# ML-estimated in-plane lattice constant of DyPt5As (space group P4/mmm): 4.55 ångströms
# ML-estimated in-plane lattice constant of CaCo4Ga (space group P6/mmm): 5.52 ångströms